Task: estimate the ML-r2SCAN+rVV10 result for amorphous Hf-doped SiO2 (7 cation % Hf) (remark: a learned potential made the glass).
Answer: Young's modulus (Y) 69 GPa

Task: estimate the ML-r²SCAN result for Fe-P-B-Co metallic glass (17 at.% P, 15 at.% B and 4 at.% Co, balance Fe) (remark: a learned potential made the glass; the modulus is about 15% above a fully relaxed glass's).
Answer: Young's modulus (Y) 166 GPa

Q: What does ML-r2SCAN+rVV10 give for amorphous hafnium tantalum zirconium oxide (Ta/(Hf+Ta+Zr) = 0.21, Zr/(Hf+Ta+Zr) = 0.1) (remark: a learned potential made the glass)?
A: The Young's modulus (Y) is 139 GPa.

Q: What does ML-r2SCAN+rVV10 give for amorphous hafnium aluminum magnesium tungsten oxide (Al/(Hf+Al+Mg+W) = 0.18, Mg/(Hf+Al+Mg+W) = 0.12, W/(Hf+Al+Mg+W) = 0.11) (remark: a learned potential made the glass)?
A: The Young's modulus (Y) is 127 GPa.

Q: What does ML-r2SCAN+rVV10 give for amorphous tantalum tellurium niobium oxide (Ta0.79Te0.18Nb0.03O2.41) (remark: a learned potential made the glass)?
A: The Young's modulus (Y) is 82 GPa.

Task: estimate the ML-r2SCAN+rVV10 result for amorphous aluminum scandium titanium lanthanum oxide (Sc/(Al+Sc+Ti+La) = 0.24, Ti/(Al+Sc+Ti+La) = 0.12, La/(Al+Sc+Ti+La) = 0.06) (remark: a learned potential made the glass).
Answer: Young's modulus (Y) 134 GPa

Task: estimate the ML-r2SCAN+rVV10 result for amorphous Ta54Ca27Si19 oxide (remark: a learned potential made the glass).
Answer: Young's modulus (Y) 79 GPa

Q: What does ML-r2SCAN+rVV10 give for a-S-Se-Sb (31 at.% Se and 26 at.% Sb, balance S) (remark: a learned potential made the glass)?
A: The Young's modulus (Y) is 17.8 GPa.